Learned estimates of DFT results (not calculations):

When a neutral Ge vacancy in Ge3N4 (P31c) (Ge-rich) is calculated with ML-DFT (r2SCAN), the formation energy is 6.66 eV.

When the neutral Ni vacancy (VNi) in NiZn15 (P-6m2, hexagonal) (μ_Ni at the Ni-rich limit) is calculated with ML-DFT (r2SCAN), the formation energy is 0.93 eV.